These calculated values have been blurred a little, so none is exact

| Formula | System | Functional | Long-range migration barrier (in all three dimensions) [eV] |
|---|---|---|---|
| HfSiO4 | F_O with a neighbouring V_O [+1], zircon-type | approximate HSE06 | 3.98 |